Estimates, from a fitted model

Columns: ML-estimated band gap [electron-volts]; ML-estimated melting point [kelvins]; ML-estimated Debye temperature [kelvin]; ML-estimated formation enthalpy [eV atom⁻¹]
BaSiAg₂S₄ | 2.4, 1276, 223, -1.06
Sr2Gd2O5 | 5.2, 2319, 365, -3.46
Gd₂S₃O₁₂ (P2₁/c, #14) | 6.7, 1102, 369, -2.39
Li₀.₉₆Na₀.₀₄Br | 7.3, 796, 256, -1.82
Ga₂Li₂GeSe₆ | 2.6, 1016, 238, -0.84
Cd₅Si₂CO₁₁ | 4.1, 1525, 360, -1.98
CdSr₂Se₃ (Pnma, #62) | 2.5, 1488, 219, -1.75
LiFe₀.₅Co₀.₅As | 0.21, 1153, 301, -0.48
Sn₃LaP₃ | 0.43, 1200, 271, -0.57
Ba₃.₉₂Eu₀.₀₈SiAs₄ (P4̄3n, #218) | 1.0, 1563, 198, -1.14
FeCrO₄ | 1.2, 1330, 472, -1.72
OsRb₂I₆ | 1.2, 720, 96.6, -0.77
Ba4AlN3O | 1.5, 1376, 226, -1.40
Ba₀.₀₄Sr₀.₉₆BiClO₂ | 3.5, 1319, 224, -2.21
LaBH₆ | 3.7, 967, 409, -0.40
SrBr₁.₈₄Cl₀.₁₆ | 6.3, 1022, 183, -2.53
Sm₄S₃O₄ | 2.6, 1879, 324, -3.16
Bi10Mo3O24 | 2.7, 1201, 256, -1.55
Cl₁.₂I₁.₈La | 4.5, 1036, 168, -2.18
CsNdSiSe4 | 2.7, 1303, 167, -1.48
Fe₂Si₀.₉Ge₀.₁Se₄ | 0.78, 1192, 232, -0.47
Hg₂S₄Sn | 1.9, 939, 170, -0.36
SrZnGeSe4 | 2.5, 1202, 222, -1.06
SrNa₂Br₄ | 6.3, 874, 186, -2.12
Fe₀.₈₉Co₀.₁₁Se (P4/nmm, #129) | 0.75, 1174, 210, -0.37
K₀.₉₂Na₀.₀₈BiO₂ (R3̄m, #166) | 2.7, 1056, 212, -1.47
Ca₂.₇₆Gd₁.₂₄Bi₃ | 0.22, 1628, 188, -1.02
Cd₀.₉₄Al₀.₀₆O | 2.7, 1567, 325, -1.45
MnMgYb₂O₆ | 2.0, 2062, 480, -3.09
Ti₂Cs₅ICl₁₂ | 1.9, 755, 142, -2.05
Y₂SrSe₄ | 2.4, 1776, 245, -2.22
FeBi₀.₈Ce₀.₂Te₃O₉ | 2.5, 1089, 284, -1.37